Surrogate-model predictions

Compound  Functional  Remark  Work of separation [J/m²]
WSi2(101) covered by Pb(111)  ML-predicted r2SCAN+rVV10  this method has passed no lab check, and failed one on pairs that react  1.4
Co2Si(001) on a Ti2GaN(10-10) substrate  ML-predicted r2SCAN+rVV10  -  2.2
P63mc CdBr2(0001) on Pnma Sr3SiO(100)  ML-predicted r2SCAN+rVV10  -  0.7
hexagonal NbN(10-12) on a MoSi2(110) substrate  ML-predicted r2SCAN+rVV10  -  3.7
WB(112) covered by Zn(0001)  ML-predicted r2SCAN+rVV10  this method has passed no lab check, and failed one on pairs that react  2.2
V2AlC(0001) on a Hf5Te4(110) substrate  ML-predicted r2SCAN+rVV10  -  2.7
MnF2(101) on a RbAgO(101) substrate  ML-predicted r2SCAN+rVV10  -  0.5
In(101) on a Cu3Au(111) substrate  ML-predicted r2SCAN+rVV10  -  2
ZrS2(0001) on a MgPdF6(0001) substrate  ML-predicted r2SCAN+rVV10  -  0.3
CuAl2(101) on a Ni2Ge(100) substrate  ML-predicted r2SCAN+rVV10  -  2.8
ZrH2(101) on a Ni3P(100) substrate  ML-predicted r2SCAN+rVV10  -  2.8
Na2HgO2(001) on a Sr2ZnN2(001) substrate  ML-predicted r2SCAN+rVV10  -  0.6